Approximate values: calculated results with some random noise added.

The value we adopt for the approximate HSE06 binding energy (positive if they attract) (between neutral defects) of N on O's site next to a vacancy of O in theta-Al2O3 (C2/m) is 1.07 eV.
With the approximate HSE06 functional, the binding energy (positive if they attract) (between neutral defects) for the F interstitial next to a C dopant on a Si site (F_{i}–C_{Si}) in zinc blende SiGe (F-43m, an ordered alloy) (remark: the host may rearrange around C_Si–F_i(0); C_Si(0) can rearrange into a lower defect; F_i can rearrange into a lower defect) works out to 0.17 eV.
As for Be on Ga's site next to a vacancy of N in wurtzite GaN (P63mc), the binding energy (positive if they attract) (between neutral defects) with approximate HSE06 comes out at 4.1 eV.
The short answer is that the approximate HSE06 binding energy (positive if they attract) (between neutral defects) for a missing Si atom next to a missing O atom (V_{Si}–V_{O}) in ZrSiO4 (I41/amd) (remark: v_O–v_Si can rearrange into a lower defect; v_Si(0) can rearrange into a lower defect; the host may rearrange around v_Si(0); v_Si can rearrange into a lower defect) is about 6.2 eV.
If you need the binding energy (positive if they attract) (between neutral defects) for a Hf dopant on a Zr site next to an Al dopant on a Zr site (Hf_{Zr}–Al_{Zr}) in monoclinic ZrO2 (P21/c), approximate HSE06 gives -0.60 eV.
The approximate HSE06 binding energy (positive if they attract) (between neutral defects) for a missing Al atom next to a Si dopant on an Al site (V_{Al}–Si_{Al}) in zinc blende AlAs (remark: Si_Al–v_Al can rearrange into a lower defect; v_Al can rearrange into a lower defect) is 2.2 eV.
For the binding energy (positive if they attract) (between neutral defects) of a missing Si atom next to C on the Si site (V_{Si}–C_{Si}) in β-SiC (remark: C_Si–v_Si can rearrange into a lower defect; v_Si can rearrange into a lower defect), approximate HSE06 yields 0.6 eV.
The approximate HSE06 number for the binding energy (positive if they attract) (between neutral defects) of substitutional Sn next to substitutional S (Sn_{C}–S_{C}) in C (Fd-3m) (remark: S_C–Sn_C(0) has rearranged away from the named sites; the host may rearrange around S_C–Sn_C(0); S_C–Sn_C(0) may not be converged) is about 0.29 eV.
The approximate HSE06 value of the binding energy (positive if they attract) (between neutral defects) for an O dopant on an As site next to a Be dopant on an Al site (O_{As}–Be_{Al}) in zinc blende AlAs (F-43m) is about 2.42 eV.
If you need the binding energy (positive if they attract) (between neutral defects) for substitutional Te next to substitutional N (Te_{Si}–N_{Si}) in diamond cubic Si, approximate HSE06 gives about 2.0 eV.
As for a C dopant on a Si site next to an Al dopant on a Si site (C_{Si}–Al_{Si}) in alpha-quartz SiO2, the binding energy (positive if they attract) (between neutral defects) with approximate HSE06 comes out at about 0.8 eV.
With exchange and correlation described by approximate HSE06, the binding energy (positive if they attract) (between neutral defects) for F on O's site next to Sb on Sn's site in rutile SnO2 (P42/mnm) is -0.4 eV.
Using approximate HSE06, we find that the binding energy (positive if they attract) (between neutral defects) for a missing O atom next to a N dopant on an O site (V_{O}–N_{O}) in zircon-type HfSiO4 is about 1.05 eV.
For Cu on Ga's site next to Zn on Ga's site in zinc-blende GaAs (F-43m), the binding energy (positive if they attract) (between neutral defects) at the approximate HSE06 level of theory is 0.3 eV.
This section concerns an In dopant on a Ga site next to an Al dopant on a Ga site (In_{Ga}–Al_{Ga}) in hexagonal GaN, whose binding energy (positive if they attract) (between neutral defects) in approximate HSE06 is about 0.02 eV.
With approximate HSE06, the binding energy (positive if they attract) (between neutral defects) for a Si dopant on an Y site next to an Al dopant on an Y site (Si_{Y}–Al_{Y}) in cubic Y2O3 is about 0.6 eV.
